According to ML-HSE06+SOC, the interface of Al0.875Ga0.125As0.0625Sb0.9375 with AlAsSb (Sb content 81.25%), pseudomorphic on In0.875Al0.125As(001) (remark: this method failed a lab check) has an E_c(second layer) - E_c(first layer) of -0.04 eV.